Formula & Space group & Case & Functional & Remark & Result \\
\hline
Ge & Fd-3m & As on Ge's site, in the growth that favours it most & ML-r2SCAN with HSE06 band edges & further charges may be stable & defect formation energy at mid-gap 0.43 eV \\
Sr$_3$LaWN$_5$ & P2$_1$/c, monoclinic & neutral nitrogen vacancy (V$_\text{N}$), N-rich & ML-DFT (r2SCAN) & - & defect formation energy 3.01 eV \\
single-layer GaSe/ZrC (100) & - & - & ML-r2SCAN+rVV10 with HSE06 band edges & this method failed a lab check & Φ$_{Bn}$ 0.51 eV \\
amorphous 73.5SiO$_2$-18.4BaO-8.1P$_2$O$_5$ (mol%) & - & - & ML-r2SCAN+rVV10 & a learned potential made the glass & Young modulus 51.4 GPa \\
B2 TiTc (100)/hexagonal MoS$_2$ (0001) junction & - & - & ML-r2SCAN+rVV10 & this method failed a lab check & work of separation per unit area 2.25 J m-2 \\
Mg$_6$TiO$_8$ & Fm-3m, cubic & - & ML-DFT (r2SCAN) & - & average linear thermal expansivity at T = 300 K 10.6 ×10⁻⁶ K⁻¹ \\
GeS$_2$ & I-42d, tetragonal & antimony-on-sulfur substitution (Sb$_\text{S}$) & ML-r2SCAN with HSE06 band edges & further charges may be stable & charge-state transition level (−1/0) referenced to the VBM 2.08 eV \\
ZrSc$_2$B$_4$MoO$_{12}$ & C2/c, monoclinic & - & ML-DFT (r2SCAN) & without LO-TO splitting & ω$_{max}$(Γ) 1285 cm-1 \\
Sm$_7$Si$_{15}$B$_2$Mo$_3$Au$_{28}$ & Pm, monoclinic & - & ML-DFT (r2SCAN) & - & E$_f$ -0.41 eV atom⁻¹ \\
Na$_2$Hf$_2$CrGaSe$_8$ & Cc, monoclinic & - & ML-r2SCAN and PBEsol+U & - & ε$_s$ 17.1 \\
SrBeCd$_2$Te$_3$Se & P1, triclinic & native beryllium interstitial (Be$_\text{i}$) & ML-hybrid DFT (HSE06) & further charges may be stable & charge-state transition level (−1/0) referenced to the VBM 1.94 eV \\
amorphous B0.9Sc0.1O1.5 on 4H-SiC & - & - & ML-r2SCAN with hybrid band edges & a learned potential made the glass; this method failed a lab check & ΔE$_c$ (barrier for electrons) 3.27 eV \\